- In0.0625Al0.9375P/In0.1875Ga0.8125As0.4375P0.5625 on In0.25Al0.75P(001): ML-HSE06 with spin–orbit coupling (remark: this method failed a lab check) ΔEc (In0.1875Ga0.8125As0.4375P0.5625 relative to In0.0625Al0.9375P) 0.44 eV
- interface of GaSb with In0.75Al0.125Ga0.125As, (001) orientation, at the in-plane lattice constant of InAs: ML-HSE06 with spin–orbit coupling (remark: this method failed a lab check) ΔEc (In0.75Al0.125Ga0.125As relative to GaSb) -0.76 eV
- Al0.8125Ga0.1875As/In0.375Al0.375Ga0.25P on GaAs(001): ML-HSE06 with spin–orbit coupling (remark: this method failed a lab check) ΔEc (In0.375Al0.375Ga0.25P relative to Al0.8125Ga0.1875As) -0.07 eV
- Si0.25Ge0.75/In0.125Al0.875P on GaAs(001): ML-HSE06 with spin–orbit coupling (remark: this method failed a lab check) ΔEc (In0.125Al0.875P relative to Si0.25Ge0.75) -0.27 eV
- Si0.125Ge0.875/Si0.78125Ge0.21875 on Si(001): ML-HSE06 with spin–orbit coupling (remark: this method failed a lab check) ΔEc (Si0.78125Ge0.21875 relative to Si0.125Ge0.875) -0.26 eV
- In0.25Ga0.75As0.75Sb0.25/In0.5Al0.5As on GaAs(001): ML-HSE06 with spin–orbit coupling (remark: this method failed a lab check) ΔEc (In0.5Al0.5As relative to In0.25Ga0.75As0.75Sb0.25) 0.27 eV
- interface of InAlAs (In content 87.5%) with AlGaSb (Al content 68.75%), (001) orientation, at the in-plane lattice constant of GaSb: ML-HSE06 with spin–orbit coupling (remark: this method failed a lab check) ΔEc (Al0.6875Ga0.3125Sb relative to In0.875Al0.125As) 1.24 eV
- Al0.625Ga0.375As0.0625Sb0.9375/Al0.4375Ga0.5625Sb on In0.875Al0.125As(001): ML-HSE06 with spin–orbit coupling (remark: this method failed a lab check) ΔEc (Al0.4375Ga0.5625Sb relative to Al0.625Ga0.375As0.0625Sb0.9375) -0.04 eV
- Al0.75Ga0.25P/In0.125Al0.875As0.9375P0.0625 on GaP(001): ML-HSE06 with spin–orbit coupling (remark: this method failed a lab check) ΔEc (In0.125Al0.875As0.9375P0.0625 relative to Al0.75Ga0.25P) -0.06 eV
- interface of AlGaSb (Al content 12.5%) with AlSb, (001) orientation, at the in-plane lattice constant of GaSb: ML-HSE06 with spin–orbit coupling (remark: this method failed a lab check) ΔEc (AlSb relative to Al0.125Ga0.875Sb) 0.35 eV
- interface of InGaAs (In content 81.25%) with In0.125Al0.125Ga0.75As0.5Sb0.5, (001) orientation, at the in-plane lattice constant of GaSb: ML-HSE06 with spin–orbit coupling (remark: this method failed a lab check) ΔEc (In0.125Al0.125Ga0.75As0.5Sb0.5 relative to In0.8125Ga0.1875As) 0.53 eV
- interface of In0.625Ga0.375As0.8125P0.1875 with InAlAs (In content 31.25%), (001) orientation, at the in-plane lattice constant of Al0.5625Ga0.4375Sb: ML-HSE06 with spin–orbit coupling (remark: this method failed a lab check) ΔEc (In0.3125Al0.6875As relative to In0.625Ga0.375As0.8125P0.1875) 0.75 eV